Estimates, from a fitted model

Columns: ML-estimated static dielectric constant; ML-estimated heat of formation [eV/atom]; ML-estimated total thermal conductivity [W/(cm K)]
Si0.85Sn0.15 (space group Fd-3m, No. 227): 13.0 0.01 0.247
Mg4P2O9: 6.1 -3.05 0.052
Sr3Cr2Cu2Si3O17: 8.7 -2.52 0.0195
TbYO3: 18.0 -3.89 0.0312
Ba0.8Cd0.2ZrO3 (space group Pnma): 42.6 -3.50 0.0246
YbH9P2N2O8: 6.3 -1.62 0.0216
HoMn2Fe2I3O16: 15.1 -1.44 0.0208
FeO6Br2: 8.2 -0.33 0.0283